Machine-learning estimates, not calculations

Crystal & Space group & Case & Method & Remark & Result \\
\hline
baddeleyite-type HfO2 & - & nearest-neighbor pair of tungsten in place of one hafnium atom and cadmium replacing a hafnium atom & estimated HSE06 & shallow levels aren't counted & transition level above valence band (+2/+1) 0.6 eV \\
4H-SiC & P63mc & C occupying one Si site and the Ga_C substitutional defect on neighbouring sites & estimated HSE06 & - & defect-pair binding energy for C_Si(0) + Ga_C(+2) → C_Si–Ga_C(+2) 2.11 eV \\